Properties predicted by machine learning:

With ML-r²SCAN, we obtain for V₃GeLa in No. 63 a universal anisotropy factor AU of 0.93.
With ML-r²SCAN, we obtain for Ag2MnGa2 in Cmc21 a reflectance at a wavelength of 633 nm of 63.8 %.
With ML-r²SCAN+rVV10, we obtain for BiInS₂ in No. 166 a formation energy per atom including spin-orbit coupling of -0.39 eV per atom.
Calculations on Al₂La₃Ge₄ in No. 12 with ML-r²SCAN yield an imaginary part of the interband dielectric function at 2 eV of 16.9.
With ML-r²SCAN+rVV10, we obtain for the (130) MnBaTe₂ surface in No. 63 an occupied surface-state level above the bulk VBM of 0.154 eV.
Calculations on Sc₂Sr₃S₅Se in No. 123 with ML-r²SCAN + spin-orbit coupling yield a valence-band spin-splitting strength αv of 0.0000 eV Å.
Calculations on La₂SrO₄ in No. 63 with ML-r²SCAN+rVV10 yield a density of 5.96 g/cm^3.
Calculations on C₈H₁₆Cl₃N₄S₂P in No. 2 with ML-r²SCAN yield an Eg (r2SCAN, no SOC) of 3.30 eV.
With ML-r²SCAN+rVV10, we obtain for ZnDyRbSe₃ in No. 63 (at a temperature of 300 K) a percentage contribution of tunneling to thermal conductivity of 6.0.
Calculations on C10H12CuBr2Cl8Se2 in P21/c with ML-r²SCAN+rVV10 shifted to the HSE06 gap yield a reciprocal dispersive power of 19.2.
With ML-r²SCAN+rVV10, we obtain for SnCdNaKSe₄ in No. 15 a net magnetization of 0.000 μ_B/atom.
With ML-r²SCAN, we obtain for BaFe2Ga in Pmma a minimum unscreened plasma energy over polarizations of 2.02 eV.
With ML-r²SCAN, we obtain for IrNi₂Zr in No. 59 a μ_0M_s of 0.122 T.
Calculations on CuNiCoGe₂ in No. 51 with ML-r²SCAN yield a wavelength at the reflectance minimum of 430 nm.
With ML-r²SCAN, we obtain for Zn₂Si₂Sb₃P in No. 5 a maximum longitudinal piezoelectric voltage coefficient of 11 mV m/N.
Calculations on the Mg-terminated MgB₂(0001)/Cr(110) interface with ML-r²SCAN+rVV10 (remark: this method failed a lab check) yield a θc of 91 deg.